Approximate values: calculated results with some random noise added.

Checked the approximate DFT-HSE06 conduction band offset of Al0.25Ga0.75N with respect to GaN for the interface of Al0.25Ga0.75N on GaN(0001) and got about 0.30 eV.
The entry for the In0.5Al0.5P/In0.5Ga0.5P(001) interface records the approximate DFT-HSE06 conduction band offset of In0.5Al0.5P with respect to In0.5Ga0.5P as 0.2 eV.
What does approximate DFT-r2SCAN give for the conduction band offset of AlAs with respect to GaAs of the AlAs/GaAs(001) interface? 0.50 eV.
This section concerns the Si0.75Ge0.25/Si(001) interface (remark: the alloy is an ordered stand-in), whose conduction band offset of Si0.75Ge0.25 with respect to Si in approximate DFT-HSE06 is -0.06 eV.
